Machine-learning estimates, not calculations

Crystal  Symmetry  System  Theory  Migration barrier [eV]
SiC  P63mc  As migration by the vacancy mechanism, 4H, on C's site, paired with a vacancy of C, charge -1  surrogate DFT-r2SCAN  4.02
rutile GeO2  -  interstitial vanadium diffusion, neutral  ML-predicted DFT-r2SCAN  0.85